Estimates, from a fitted model

Columns: ML-estimated bulk modulus [GPa]; ML-estimated characteristic Debye temperature [K]; ML-estimated atomic volume [Å^3]; ML-estimated energy of formation [eV/atom]
GeBi is 50 160 27 0.00
Ni4Sn1.51Sb10.49 is 90 240 23 -0.19
VSN is 80 440 14.2 -0.8
Y2Si is 69 340 25 -0.72
Cs9Fe4F21 is 25 210 20 -2.9
MnLiBa2As2O9 is 70 340 14.5 -2.4
LaCsO2 is 67 270 21 -2.9
NiAlPd2 is 170 350 13.4 -0.57
C2Cl6IRb is 9 140 28 -0.64
GdPdZn is 80 210 19.9 -0.72
LuCaSi (#131) is 61 290 25 -0.68
Na3.88Li0.12Si24 (#63) is 80 510 19.5 -0.03
Ni0.98Pt0.02 is 190 450 11.0 -0.02
PbTiMg2O6 is 150 500 11.0 -2.5
BaNaAsO4 is 60 340 15.1 -2.4
Mn3Ca2S8 is 53 320 20 -1.2
Sn2Ti3Zr2C3 is 160 510 15.0 -0.9
EuNi3S4 is 80 320 16.9 -0.9
WCuS4 (#2) is 32 230 21 -0.47
Ru3Y is 180 270 16.7 -0.13
NdNbPb2O6 is 100 300 15.1 -2.4
Cs2SBr6 is 13 120 34 -1.0
RhNbF8 is 25 270 13.3 -2.6
C12H14O16Co3 is 21 340 10.1 -0.78